Output of a DFT surrogate for real and hypothetical materials

ML-DFT (r2SCAN) run on SrBe2N2 (I4/mcm) finished: longitudinal wave velocity = 7.6 km s⁻¹
ML-r2SCAN+rVV10 run on BiAs (bismuth arsenide) (R3m, no. 160) finished: longitudinal wave velocity = 3.1 km s⁻¹
ML-r2SCAN+rVV10 run on C15H12BrNO2S (P-1, no. 2) finished: longitudinal wave velocity = 3.3 km s⁻¹
ML-DFT (r2SCAN) run on Rh2PdNiMn2In2 (P-4m2, no. 115) finished: longitudinal wave velocity = 4.8 km s⁻¹
ML-DFT (r2SCAN) run on NiAg2Au5 (I4/mmm, no. 139) finished: longitudinal wave velocity = 3.4 km s⁻¹
ML-DFT (r2SCAN) run on TiRu2Zn2 (I4/mmm) finished: longitudinal wave velocity = 5.5 km s⁻¹
ML-DFT (r2SCAN) run on Cu3Si2 (R-3m, no. 166) finished: longitudinal wave velocity = 5.8 km s⁻¹
ML-r2SCAN+U run on Mg3(LaO3)2 (Pnnm, no. 58) finished: longitudinal wave velocity = 6.5 km s⁻¹